Machine-learning estimates, not calculations

{"formula": "monoclinic HfO2", "case": "V_Hf-N_i complex", "xc": "ML-predicted HSE06", "association energy for v_Hf(-2) + N_i(+1) → v_Hf–N_i(-1) [eV]": 4.72}